# Estimates from a network trained on simulations for real and hypothetical materials (not calculations)

- yttrium indium oxide/Na0.5K0.5TaO3 heterojunction (substrate: SrTiO3(001)): an ML model of a dielectric-dependent hybrid+SOC (remark: this method failed a lab check) CBM of K0.5Na0.5TaO3 relative to YInO3 -1.32 eV
- KSb0.75Ta0.25O3/KSb0.25Ta0.75O3 heterojunction (substrate: NaTa0.75Sb0.25O3(001)): an ML model of a dielectric-dependent hybrid+SOC (remark: this method failed a lab check) CBM of KTa0.75Sb0.25O3 relative to KTa0.25Sb0.75O3 0.81 eV